Output of a DFT surrogate for real and hypothetical materials:

[ML-r2SCAN] TlNbSe2 in I41/a, no. 88: Debye temperature = 182 K
[ML-r2SCAN] BaSr(CrO4)2 in P-1: Debye temperature = 307 K
[ML-r2SCAN] Mn2TaPt3 in P4/mmm, no. 123: Debye temperature = 341 K
[ML-r2SCAN+rVV10] Al2Zn3In4Te12 in Pm-3n, no. 223: Debye temperature = 184 K
[ML-r2SCAN] Na4Ca2Al6PtAu6 in P4/mmm, no. 123: Debye temperature = 214 K
[ML-r2SCAN] PtSiS in Pca21: Debye temperature = 430 K
[ML-r2SCAN+rVV10] PNa in P4/nmm: Debye temperature = 358 K
[ML-r2SCAN+U] KFe3(TeS4)2(SH)6 in R-3m, no. 166: Debye temperature = 263 K
[ML-r2SCAN] Ta9Cr4Fe15Mo6Au6 in Pmmm: Debye temperature = 341 K
[ML-r2SCAN] YAgGeIn2 in I-4m2, no. 119: Debye temperature = 170 K
[ML-r2SCAN] Ag4Au4Al in I4/mmm, no. 139: Debye temperature = 177 K
[ML-r2SCAN] Sr2Pt4AlGe3 in P-4m2, no. 115: Debye temperature = 204 K
[ML-r2SCAN+rVV10] H2SO4 in P212121: Debye temperature = 354 K
[ML-r2SCAN] Ba2La8In in C2/m, no. 12: Debye temperature = 139 K
[ML-r2SCAN+U] La2ZnMnO6 in C2/m, no. 12: Debye temperature = 397 K
[ML-r2SCAN] Y5CoIr4 in P4/mmm, no. 123: Debye temperature = 263 K